Surrogate-model predictions

## diamond cubic elemental silicon (Fd-3m, No. 227), Mg_Si–As_Si complex
estimated hybrid DFT (HSE06) results
pair binding energy (neutral defects, isolated defects minus complex): 1.91 eV

## C (Fd-3m), Ag migration by the interstitial mechanism, diamond-cubic, charge 0
ML-predicted DFT (r2SCAN) results
migration barrier: 1.78 eV

## zinc-blende GaAs (F-43m), Si on As's site next to Ti on Ga's site
ML-hybrid DFT (HSE06) results
remark: shallow levels aren't counted
E(−/0) - E_VBM: 1.15 eV

## hexagonal gallium mononitride, Lu_Ga–C_Ga complex
ML-hybrid DFT (HSE06) results
pair binding energy (neutral defects, isolated defects minus complex): 0.7 eV

## zinc-blende boron nitride, interstitial Al (Al_i) diffusion, q=-1
ML-estimated hybrid DFT (HSE06) results
migration barrier: 2.67 eV

## GeO2 (P3121), W migration by the interstitial mechanism, α-quartz, charge +1
ML-estimated DFT (r2SCAN) results
migration barrier: 1.06 eV

## β-gallium sesquioxide (C2/m, No. 12), H_i–Mo_Ga complex
ML-estimated hybrid DFT (HSE06) results
remark: shallow levels aren't counted
E(+/2+) - E_VBM: 2.72 eV

## zircon-type hafnium(IV) silicate, vacancy-assisted diffusion of substitutional Se on O sites, q=0
ML-estimated hybrid DFT (HSE06) results
migration barrier: 4.41 eV